According to ML-r2SCAN+rVV10 with HSE06 band edges, the Sb(0001)/La2O3(0001) interface has an n-type barrier height of 3.14 eV.

At the ML-r2SCAN+rVV10 with HSE06 band edges level, the Mo(110)/Y2Si2O7(111) interface shows an n-type barrier height of 2.01 eV.

At the ML-r2SCAN+rVV10 with HSE06 band edges level, the In(101)/InTaO4(−111) interface shows an n-type barrier height of 1.78 eV.

At the ML-r2SCAN+rVV10 with HSE06 band edges level, Tl(0001) on KCl(110) (rock salt structure) shows an n-type barrier height of 2.48 eV.

At the ML-r2SCAN+rVV10 with HSE06 band edges level, the Ir(111)/YAlO3(010) interface shows an n-type barrier height of 4.37 eV.

At the ML-r2SCAN+rVV10 with HSE06 band edges level, the Pt3Sn(111)/La2SiO5(−101) interface shows an n-type barrier height of 3.47 eV.

According to ML-r2SCAN+rVV10 with HSE06 band edges, the Cd(0001)/LiGaO2(010) interface has an n-type barrier height of 1.54 eV.

According to ML-r2SCAN+rVV10 with HSE06 band edges, the Rh(111)/PbO(001) interface has an n-type barrier height of 0.80 eV.

According to ML-r2SCAN+rVV10 with HSE06 band edges, the Al(001)/La-terminated La2SiO5(010) interface has an n-type barrier height of 1.79 eV.

According to ML-r2SCAN+rVV10 with HSE06 band edges, the Re(0001)/BaO(110) interface has an n-type barrier height of 0.32 eV.

According to ML-r2SCAN+rVV10 with HSE06 band edges, Ce(001) on Ti-ended PbTiO3(100) (tetragonal perovskite structure) has an n-type barrier height of 0.21 eV.

At the ML-r2SCAN+rVV10 with HSE06 band edges level, the W(110)/LiTaO3(11−20) interface shows an n-type barrier height of 1.25 eV.

According to ML-r2SCAN+rVV10 with HSE06 band edges, Pd(001) on CuAlO2(01−12) (delafossite structure) has an n-type barrier height of 2.07 eV.

According to ML-r2SCAN+rVV10 with HSE06 band edges, the Ag(001)/YTaO4(010) interface has an n-type barrier height of 1.03 eV.

At the ML-r2SCAN+rVV10 with HSE06 band edges level, the In(101)/Cu2O(111) interface shows an n-type barrier height of 0.85 eV.

According to ML-r2SCAN+rVV10 with HSE06 band edges, Ni(001) on AlN(10−10) (wurtzite structure) has an n-type barrier height of 3.22 eV.

According to ML-r2SCAN+rVV10 with HSE06 band edges, Al3Sc(111) on MoO3(100) (molybdite structure) has an n-type barrier height of 0.31 eV.

According to ML-r2SCAN+rVV10 with HSE06 band edges, the Rh(111)/Hf-terminated SrHfO3(010) interface has an n-type barrier height of 2.93 eV.

At the ML-r2SCAN+rVV10 with HSE06 band edges level, Ni(111) on ZnF2(100) (rutile structure) shows an n-type barrier height of 1.87 eV.

According to ML-r2SCAN+rVV10 with HSE06 band edges, the NiAl(110)/MgWO4(−111) interface has an n-type barrier height of 0.67 eV.

According to ML-r2SCAN+rVV10 with HSE06 band edges, the Ba(110)/YAlO3(100) interface has an n-type barrier height of 2.16 eV.

According to ML-r2SCAN+rVV10 with HSE06 band edges, the Ag(111)/PbWO4(101) interface has an n-type barrier height of 1.95 eV.

At the ML-r2SCAN+rVV10 with HSE06 band edges level, the Rh(111)/TeO2(101) interface shows an n-type barrier height of 1.91 eV.

According to ML-r2SCAN+rVV10 with HSE06 band edges, the Rh(111)/La2SiO5(100) interface has an n-type barrier height of 3.17 eV.